Properties predicted by machine learning for materials that may not exist (not simulated directly):

Formula	Symmetry	Theory	Result
ScBaNaCl₆	#163	ML-DFT-r2SCAN	electron effective mass 22.5 electron masses
Ba₂Ge₃O₈	#12	ML-DFT-r2SCAN	mean lattice thermal conductivity with one isotope of each element at 300 K by the Boltzmann equation in r2SCAN 3.4 W/(m K)